These calculated values have been blurred a little, so none is exact

{"formula": "4H-SiC", "sg": "P63mc", "case": "substitutional P on the Si site adjacent to a vacant Si site", "xc": "approximate HSE06", "remark": "P_Si–v_Si can rearrange into a lower defect; v_Si can rearrange into a lower defect", "binding energy (positive if they attract) (P_Si(+1) + v_Si(-1) → P_Si–v_Si(0)) [eV]": 0.41}
{"formula": "bixbyite Y2O3", "case": "complex of hafnium on the yttrium site and a hafnium atom occupying an yttrium site", "xc": "approximate HSE06", "binding energy (positive if they attract) (Hf_Y(+1) + Hf_Y(+1) → Hf_Y–Hf_Y(+2)) [eV]": -0.5}
{"formula": "wurtzite GaN", "case": "Sc substituting for Ga paired with a vacant N site", "xc": "approximate HSE06", "energy of the +2/+1 transition above the valence band top [eV]": 0.34}
{"formula": "diamond", "case": "one Sn atom in place of a host C atom as a nearest neighbour of Sn at a site normally held by C", "xc": "approximate HSE06", "remark": "Sn_C–Sn_C(0) may not be converged", "binding energy (positive if they attract) (between neutral defects) [eV]": -4.48}
{"formula": "beta-Si3N4", "sg": "P63/m", "case": "complex of the P-on-Si substitution and Si occupying one N site at nearest-neighbour separation", "xc": "approximate HSE06", "remark": "P_Si–Si_N(0) can rearrange into a lower defect; P_Si–Si_N can rearrange into a lower defect", "charge-neutral pair binding energy [eV]": 4.61}
{"formula": "bixbyite In2O3", "case": "F_O-N_O pair", "xc": "approximate HSE06", "complex binding energy, F_O(+1) + N_O(0) → F_O–N_O(+1) [eV]": 0.23}
{"formula": "hcp Co", "case": "Co-site Ge with an adjacent Co vacancy", "xc": "approximate r2SCAN", "diffusion barrier (in all three dimensions) [eV]": 0.85}
{"formula": "sapphire (Al2O3)", "case": "N_O substitutional defect paired with substitutional C on the O site at nearest-neighbour distance", "xc": "approximate HSE06", "binding energy of the complex formed via C_O(0) + N_O(-1) → C_O–N_O(-1) [eV]": 0.96}
{"formula": "garnet Y3Al5O12", "case": "P atom at an interstitial site with charge -1", "xc": "approximate HSE06", "remark": "In r2SCAN a form with the displaced host atom further from the guest, or the host further rearranged, lies up to 0.3 eV below the lowest compact form", "hopping barrier for long-range diffusion (in all three dimensions) [eV]": 0.61}
{"formula": "HfSiO4", "sg": "I41/amd", "case": "H_i defect paired with one P atom in place of a host Si atom at nearest-neighbour distance", "xc": "approximate HSE06", "energy gain upon P_Si(+1) + H_i(-1) → P_Si–H_i(0) [eV]": 0.95}
{"formula": "β-Ga2O3", "case": "complex of a calcium atom occupying a gallium site and a gallium interstitial", "xc": "approximate HSE06", "energy of the +2/0 transition above the valence band top [eV]": 4.62}
{"formula": "HfZrO4", "sg": "Pc", "case": "one La atom in place of a host Hf atom and Ti on the Hf sublattice side by side, an ordered alloy", "xc": "approximate HSE06", "remark": "the host may rearrange around La_Hf–Ti_Hf(+1)", "distance of the +1/0 level below the conduction band [eV]": 5.29}